Neural-network predictions for materials that may not exist (not simulated directly)

## rhombohedral alumina(01-12) deposited on aluminum fluoride (0001)
ML-r²SCAN+rVV10 with HSE06 band edges results
valence offset (film less substrate): 3.0 eV